| crystal | symmetry | functional | RI at 589 nm (along c) |
|---|---|---|---|
| Cs2SrNpHIrO5 | I-4m2 | ML-r²SCAN shifted to the HSE06 gap | 2.16 |
| SrCa4ThCl14 | Pc | ML-r²SCAN+rVV10 shifted to the HSE06 gap | 1.75 |
| Sr3V9PdO23 | R3 | ML-r²SCAN+U shifted to the HSE06 gap | 2.46 |
| KTaF6 | R-3 | ML-r²SCAN shifted to the HSE06 gap | 1.48 |
| Tl2Cd(SeO3)2 | R-3m | ML-r²SCAN shifted to the HSE06 gap | 2.09 |
| Na4Sc3SbS8 | R-3m | ML-r²SCAN shifted to the HSE06 gap | 2.53 |
| GaScO2S | P4mm | ML-r²SCAN shifted to the HSE06 gap | 2.24 |
| laurionite-type Ba(OH)Cl | - | ML-r²SCAN shifted to the HSE06 gap | 1.72 |
| Mg15V2O18 | C2 | ML-r²SCAN+U shifted to the HSE06 gap | 1.77 |
| BaFe2Nb2(AsO4)6 | R3 | ML-r²SCAN+U shifted to the HSE06 gap | 1.88 |
| Be13C5N2 | I-4m2 | ML-r²SCAN shifted to the HSE06 gap | 2.68 |
| CsCrYO6 | P312 | ML-r²SCAN shifted to the HSE06 gap | 2.08 |
| PbCd2TiO6 | R3 | ML-r²SCAN shifted to the HSE06 gap | 2.34 |
| NaMnAcSe3 | Cmcm | ML-r²SCAN+rVV10 shifted to the HSE06 gap | 2.49 |
| SrMgAsI | R-3m | ML-r²SCAN+rVV10 shifted to the HSE06 gap | 2.51 |
| RbCo(LiCO2)3 | P6322 | ML-r²SCAN+U shifted to the HSE06 gap | 1.58 |
| CaMgAsCl | R-3m | ML-r²SCAN+rVV10 shifted to the HSE06 gap | 2.39 |
| NaTlBr4 | Pnna | ML-r²SCAN+rVV10 shifted to the HSE06 gap | 2.11 |
| Ba3CdSb2O9 | P-3m1 | ML-r²SCAN shifted to the HSE06 gap | 2.11 |
| RbEuPbCl6 | C2 | ML-r²SCAN+U+rVV10 shifted to the HSE06 gap | 1.74 |
| Rb2CeMoO6 | Cc | ML-r²SCAN shifted to the HSE06 gap | 2.10 |
| SbGaO3 | P4mm | ML-r²SCAN shifted to the HSE06 gap with spin–orbit coupling | 2.14 |
| BaGe4Te5 | Immm | ML-r²SCAN+rVV10 shifted to the HSE06 gap | 5.02 |
| Cu3(PO4)F3 | R3 | ML-r²SCAN shifted to the HSE06 gap | 1.66 |
| ScSeCl | Pmmn | ML-r²SCAN+rVV10 shifted to the HSE06 gap | 2.30 |
| NiFe3Ge2(PO4)6 | R3 | ML-r²SCAN+U shifted to the HSE06 gap | 1.76 |
| YMgVS4 | Imma | ML-r²SCAN shifted to the HSE06 gap | 2.59 |
| BiF3 | R-3 | ML-r²SCAN+rVV10 shifted to the HSE06 gap | 1.81 |
| Na2Gd3CdGeAu3O13 | P3m1 | ML-r²SCAN shifted to the HSE06 gap | 2.08 |
| C12H26N8O10Pt | P-1 | ML-r²SCAN shifted to the HSE06 gap | 1.72 |
| LiTlF4 | Pbcn | ML-r²SCAN shifted to the HSE06 gap | 1.63 |
| MgTi2Sn3Se8 | Cm | ML-r²SCAN+rVV10 shifted to the HSE06 gap | 3.52 |